Estimates, from a fitted model

Columns: ML-estimated highest Raman-active frequency [cm⁻¹]; ML-estimated shear modulus [GPa]; ML-estimated Debye temperature [K]
Na2KMnP6N6 is 1027, 38.5, 469